At the ML-r²SCAN level, ScTiSi₃Sn₂ (Pnma, #62) shows a formation energy of -0.4 eV per atom.
According to ML-r²SCAN+rVV10, Na3In4Bi3Se9O3 (P-6c2) has a formation energy of -1.0 eV per atom.
According to ML-r²SCAN, SnZn₃K₄F₁₂ (Im3̄m, #229) has a formation energy of -2.8 eV per atom.
According to ML-r²SCAN+rVV10, Zn₃Cu₂Ge₂Bi₈ (P6₃/mcm, #193) has a formation energy of 0.2 eV per atom.